{"formula": "Hf4N5", "sg": "I4/m", "case": "(001) surface", "xc": "ML-RPBE", "Ead of Cl using RPBE [eV]": -1.7}
{"formula": "Ti₂NbGe₂", "sg": "P4/mbm, No. 127", "case": "(211) surface plane", "xc": "ML-r²SCAN", "r²SCAN adsorption energy of F [eV]": -2.7}